| Crystal | Space group | System | Method | Result |
|---|---|---|---|---|
| RbTh2P3 | P1 | temperature: 300 | ML-r²SCAN+rVV10 | mean lattice thermal conductivity with one isotope of each element at 300 K by the Boltzmann equation in r2SCAN 3.0 W/(m K) |
| LiBa3Ru2O9 | Cmcm, no. 63 | at T = 300 K | ML-r2SCAN meta-GGA | isotopically pure lattice thermal conductivity 2.0 W/(m K) |